1. Sc₂BiCl₂ (P3̄m1): ML-r2SCAN+rVV10 Young's modulus E 39.6 GPa
2. ordered VPtIrIn₀.₅Al₀.₅ (P4̄m2): ML-DFT (r2SCAN) Young's modulus E 221 GPa
3. Sr₆CuTe₂ (Amm2): ML-r2SCAN+rVV10 Young's modulus E 34.7 GPa
4. SmAsC (P6̄2m): ML-DFT (r2SCAN) Young's modulus E 124 GPa
5. AuAs (Pbca): ML-r2SCAN+rVV10 Young's modulus E 50 GPa
6. Zr₄Mn₃Si₃As₂ (I4̄m2): ML-DFT (r2SCAN) Young's modulus E 206 GPa
7. LiCuMg₃S₄ (R3m): ML-DFT (r2SCAN) Young's modulus E 84 GPa
8. Cu₂AuSn₄ (R3̄m): ML-DFT (r2SCAN) Young's modulus E 74 GPa
9. BiTiTe2 (P42/n): ML-DFT (r2SCAN) Young's modulus E 33.3 GPa
10. NaZr₃Te₄ (R3̄m): ML-DFT (r2SCAN) Young's modulus E 76 GPa
11. Zr₂HfSi₃ (P4mm): ML-DFT (r2SCAN) Young's modulus E 203 GPa
12. MgCdBr4O12 (Pm): ML-r2SCAN+rVV10 Young's modulus E 47.8 GPa
13. Li₅Y₆Ta₁₀Nb₃ (R3̄m): ML-DFT (r2SCAN) Young's modulus E 70 GPa
14. La5HfZn6Pd3Au (P4mm): ML-DFT (r2SCAN) Young's modulus E 62 GPa
15. Be₅Ni₅Hg (P3m1): ML-DFT (r2SCAN) Young's modulus E 172 GPa
16. PmNiAsO₄ (R3̄): ML-DFT (r2SCAN) Young's modulus E 107 GPa